- Hf2Si2NiTe3 (P4/nmm): ML-r²SCAN+rVV10 charge-current spin polarization Pj 3 %
- Tl3Cr2ThGe6 (C2/m): ML-r²SCAN+rVV10 charge-current spin polarization Pj 3 %
- Ti2CoRh (P2/m): ML-r2SCAN meta-GGA charge-current spin polarization Pj 13 %
- NbIrPt4Se6 (P6_3mc): ML-r²SCAN+rVV10 charge-current spin polarization Pj 5 %
- TiFe6Si6 (Immm): ML-r2SCAN meta-GGA charge-current spin polarization Pj 9 %
- Fe32AgPt24Au7 (P-4): ML-r2SCAN meta-GGA charge-current spin polarization Pj 65 %
- Pu5Ir3 (I4/mcm): ML-r2SCAN meta-GGA charge-current spin polarization Pj -48 %
- HfMn6Ga2Sn4 (P6/mmm): ML-r2SCAN meta-GGA charge-current spin polarization Pj 34 %
- NiPd2Mg (R-3m): ML-r2SCAN meta-GGA charge-current spin polarization Pj 40 %
- Sc2NbV4Ga3B5 (C2/c): ML-r2SCAN meta-GGA charge-current spin polarization Pj 0 %
- LaY10ZnCo12 (P4/mmm): ML-r2SCAN meta-GGA charge-current spin polarization Pj 41 %
- Ca8Rh3Ir2 (P2_12_12_1): ML-r2SCAN meta-GGA charge-current spin polarization Pj -5 %
- ScIrAs2 (P4/nmm): ML-r2SCAN meta-GGA charge-current spin polarization Pj 3 %
- Fe9Ni3Sb4 (R-3m): ML-r2SCAN meta-GGA charge-current spin polarization Pj 74 %
- Sc3Cr3Sb3As3Se16 (R-3m): ML-r2SCAN meta-GGA charge-current spin polarization Pj -9 %
- CaCr2SnTe8 (Imma): ML-r²SCAN+rVV10 charge-current spin polarization Pj -12 %
- Zr12Co6Ag (Im-3): ML-r2SCAN meta-GGA charge-current spin polarization Pj 3 %
- ZrZnGaNiB2 (Pmm2): ML-r2SCAN meta-GGA charge-current spin polarization Pj 9 %
- PdPt7Cu4 (P-3m1): ML-r2SCAN meta-GGA charge-current spin polarization Pj 3 %
- Ti13Zn3Re14Pd2 (R-3): ML-r2SCAN meta-GGA charge-current spin polarization Pj 2 %
- Mo12CoAl3 (Pmmm): ML-r2SCAN meta-GGA charge-current spin polarization Pj -8 %
- VCoNiSi (F-43m): ML-r2SCAN meta-GGA charge-current spin polarization Pj 88 %
- Y5Ru3 (I4/mcm): ML-r2SCAN meta-GGA charge-current spin polarization Pj -3 %
- CaSrIrO4 (I4mm): ML-r2SCAN meta-GGA charge-current spin polarization Pj -84 %
- Zr2Ni2Rh4B (I4/mmm): ML-r2SCAN meta-GGA charge-current spin polarization Pj -26 %
- HfMo2Ir9 (P4/mmm): ML-r2SCAN meta-GGA charge-current spin polarization Pj 6 %
- Ni2Ge (Pnma): ML-r2SCAN meta-GGA charge-current spin polarization Pj 22 %
- Co3GeSi (Pmmn): ML-r2SCAN meta-GGA charge-current spin polarization Pj 42 %
- V6AlSn (Pm-3): ML-r2SCAN meta-GGA charge-current spin polarization Pj -12 %
- TaRuTe4 (Pmn21): ML-r²SCAN+rVV10 charge-current spin polarization Pj 0 %
- La3TaVZn2Ag15 (R3m): ML-r2SCAN meta-GGA charge-current spin polarization Pj -13 %
- NiPt3O4 (Fmmm): ML-r²SCAN+U charge-current spin polarization Pj 6 %